Estimates for ideal, clean interfaces

* Pm-3m CoAl(110) on Pnma YScO3(100): estimated r²SCAN+rVV10 (remark: this method failed a lab check: work of separation) work of separation 1.42 J/m²
* P-4m2 AlGaAs2(100) [zincblende (110)] on Cmc21 Ag2GeS3(100): estimated r²SCAN+rVV10 work of separation 0.5 J/m²